Estimates, from a fitted model

# ML-estimated characteristic Debye temperature [kelvin]; ML-estimated thermal conductivity [W/(m K)]; ML-estimated volume per atom [Å³]; ML-estimated bulk modulus K [GPa]
Pd$_2$YCl = 212 19.1 19.5 80
CeNi$_{0.6}$Ir$_{0.4}$Cd$_3$ = 191 10.9 22 75
FeErAs$_4$ = 353 2.45 18.3 100
ZrCuAuTe$_3$ = 172 0.96 25 44
AgNiFeSb = 223 13.0 15.2 120
EuAs2Au2 = 171 9.0 21 73
Tl$_2$Sr$_3$O$_6$ = 302 1.73 15.8 100
Ga0.3P0.7 = 402 5.8 18.8 67
Mo$_2$H$_6$PbCCl$_2$S$_{10}$ = 194 1.11 19.0 17
NiGa$_2$Gd = 303 17.2 17.8 90
SrAuCd2 = 176 26.7 25 51
PtSb$_{1.16}$Sn$_{0.84}$ = 251 3.51 22 130
Zn$_3$Se$_2$O$_9$ = 335 3.22 13.0 57
K$_{0.02}$Ba$_{0.98}$GaGe = 253 7.6 28 45
Ni$_{13}$Gd = 409 46.1 12.1 170
Al0.49Ga0.51As = 359 17.0 23 75
Co$_2$Cu$_{0.72}$Ni$_{0.28}$S$_4$ = 372 4.80 15.1 120
As2 Nd1 Rh2 = 304 14.3 17.7 130
Ni3.88Cu0.12Mo = 425 18.5 11.7 220
Ba$_3$AsRu$_2$O$_9$ = 339 1.79 14.1 110
Pd$_2$MgKO$_2$ = 290 8.3 16.2 69
Yb$_{0.8648}$Y$_{0.0752}$Fe$_4$Sb$_{12.07}$ = 289 1.49 22 90
Bi$_2$Fe$_{0.6}$Pd$_{0.4}$ = 138 6.8 24 59
Os$_2$SiN = 360 19.7 11.8 300